Machine-learning estimates, not calculations

Formula  Symmetry  System  Theory  Result
Y3Al5O12  Ia-3d  interstitial Nb diffusion, garnet, charge +5  ML-HSE06  migration barrier 1.94 eV
β-Si3N4  -  cadmium atom occupying a silicon site paired with a vacancy on the silicon site  ML-estimated HSE06  binding energy for Cd_Si(-2) + v_Si(-3) → Cd_Si–v_Si(-5) -1.58 eV